Estimates for ideal, clean interfaces

estimated r²SCAN+rVV10 run on F-43m CuI(100) on I4/mmm BaO2(001) finished: interfacial work of separation = 0.37 J m⁻²
estimated r²SCAN+rVV10 run on cubic K(110)/hexagonal Dy(0001) interface finished: interfacial work of separation = 0.67 J m⁻²
estimated r²SCAN+rVV10 run on cubic YSe(100)/cubic Ti3AlC(100) interface finished: interfacial work of separation = 2.25 J m⁻²
estimated r²SCAN+rVV10 run on P63/mmc Ti2AlN(0001) on P6422 TaSi2(0001) finished: interfacial work of separation = 4.85 J m⁻²
estimated r²SCAN+rVV10 run on V-terminated SrVO3(001) covered by Ag(111) (remark: this method has passed no lab check, and failed one on pairs that react) finished: interfacial work of separation = 0.95 J m⁻²
estimated r²SCAN+rVV10 run on cubic CdSe(100)/cubic NaCl(100) interface finished: interfacial work of separation = 0.26 J m⁻²
estimated r²SCAN+rVV10 run on F-43m BeS(111)A on P-3m1 La2O3(0001) finished: interfacial work of separation = 1.48 J m⁻²
estimated r²SCAN+rVV10 run on tetragonal CuMnAs(100)/tetragonal CoGa3(001) interface finished: interfacial work of separation = 2.34 J m⁻²
estimated r²SCAN+rVV10 run on cubic Rh(111)/orthorhombic Pt3Ge2(100) interface finished: interfacial work of separation = 3.55 J m⁻²
estimated r²SCAN+rVV10 run on PtSi(111) covered by AgMg(110) (remark: this method has passed no lab check, and failed one on pairs that react) finished: interfacial work of separation = 2.32 J m⁻²
estimated r²SCAN+rVV10 run on P6/mmm LaZn5(0001) on C2/c SnNb2O6(100) (remark: this method failed a lab check: work of separation) finished: interfacial work of separation = 1.27 J m⁻²
estimated r²SCAN+rVV10 run on cubic HoTl(110)/tetragonal CoF2(110) interface (remark: this method failed a lab check: work of separation) finished: interfacial work of separation = 2.15 J m⁻²